According to ML-r2SCAN, Sr2Ga2I [#194] has a modulus of elasticity in shear of 23.6 GPa.

According to ML-r2SCAN+rVV10, Sr3TeS2 [P-3m1] has a modulus of elasticity in shear of 31.1 GPa.

At the ML-r2SCAN level, InNi9Sn2 [P4/mmm] shows a modulus of elasticity in shear of 81 GPa.

At the ML-r2SCAN+D4 level, LaSc3Se3S [#166] shows a modulus of elasticity in shear of 43.7 GPa.

At the ML-r2SCAN level, Sc4AsS3 [#221] shows a modulus of elasticity in shear of 65 GPa.

At the ML-r2SCAN+U level, MgSn2V2O8 [#38] shows a modulus of elasticity in shear of 31.7 GPa.

At the ML-r2SCAN level, Na3CaSi8 [P-4m2] shows a modulus of elasticity in shear of 34.1 GPa.

At the ML-r2SCAN level, Y2OCl3 [#12] shows a modulus of elasticity in shear of 19.2 GPa.

At the ML-r2SCAN level, LaGe3In3Se9S3 [#161] shows a modulus of elasticity in shear of 16.1 GPa.

According to ML-r2SCAN, PrIrAl [Imm2] has a modulus of elasticity in shear of 35.8 GPa.

According to ML-r2SCAN, InFe2Ni7Pt [Pmmn] has a modulus of elasticity in shear of 78 GPa.

At the ML-r2SCAN level, YRuGa5 [P4/mmm] shows a modulus of elasticity in shear of 57 GPa.

According to ML-r2SCAN, La3MnGe [#11] has a modulus of elasticity in shear of 19.5 GPa.

At the ML-r2SCAN level, KRhS2 [#39] shows a modulus of elasticity in shear of 23.5 GPa.

At the ML-r2SCAN+rVV10 level, Fr2LiScAs2 [#115] shows a modulus of elasticity in shear of 13.7 GPa.

At the ML-r2SCAN+rVV10 level, Na2MgTe2 [Ibam] shows a modulus of elasticity in shear of 9.1 GPa.